Within ML-r²SCAN shifted to the HSE06 gap, InHfRuO6 [P4_2nm] is found to have a direct absorption coefficient at 589 nm of 0.1 per μm.
RbSrAsS4 [P2_1/m] was studied in ML-r²SCAN+rVV10 shifted to the HSE06 gap, where its direct absorption coefficient at 589 nm equals 0.0 per μm.
ZrSn(PO4)2 [C2/m] was studied in ML-r²SCAN shifted to the HSE06 gap, where its direct absorption coefficient at 589 nm equals 0.0 per μm.
Within ML-r²SCAN shifted to the HSE06 gap, Gd4Ge3B2Te8O7 [P2_1/c] is found to have a direct absorption coefficient at 589 nm of 3.5 per μm.
Ba3O2(O2) [Cmcm] was studied in ML-r²SCAN+rVV10 shifted to the HSE06 gap, where its direct absorption coefficient at 589 nm equals 0.0 per μm.
Within ML-r²SCAN shifted to the HSE06 gap, KBa2V3O10 [P4/mmm] is found to have a direct absorption coefficient at 589 nm of 0.0 per μm.
Within ML-r²SCAN+rVV10 shifted to the HSE06 gap, Cs3Mg2Be3GeP5 [P4/nmm] is found to have a direct absorption coefficient at 589 nm of 3.0 per μm.
Within ML-r²SCAN+U shifted to the HSE06 gap, Fe3(SbO4)2(O2)4 [P1] is found to have a direct absorption coefficient at 589 nm of 0.0 per μm.
Y3CoO6 [R-3] was studied in ML-r²SCAN+U shifted to the HSE06 gap, where its direct absorption coefficient at 589 nm equals 0.0 per μm.
NiAl4GeO9 [P-1] was studied in ML-r²SCAN+U shifted to the HSE06 gap, where its direct absorption coefficient at 589 nm equals 0.0 per μm.
Within ML-r²SCAN shifted to the HSE06 gap, Ca2CrIrO6 [P2_1/c] is found to have a direct absorption coefficient at 589 nm of 37.1 per μm.
C7H7NO2S [P2_1/c] was studied in ML-r²SCAN+rVV10 shifted to the HSE06 gap, where its direct absorption coefficient at 589 nm equals 0.0 per μm.
CdMoCl6 [P-31c] was studied in ML-r²SCAN+U shifted to the HSE06 gap, where its direct absorption coefficient at 589 nm equals 1.1 per μm.
Within ML-r²SCAN+rVV10 shifted to the HSE06 gap, cesium arsenide [P6_3/mmc] is found to have a direct absorption coefficient at 589 nm of 22.6 per μm.
Within ML-r²SCAN shifted to the HSE06 gap, BaRhO4F [P-1] is found to have a direct absorption coefficient at 589 nm of 2.2 per μm.
Within ML-r²SCAN shifted to the HSE06 gap, Tl2YPuS6 [Fm-3m] is found to have a direct absorption coefficient at 589 nm of 18.8 per μm.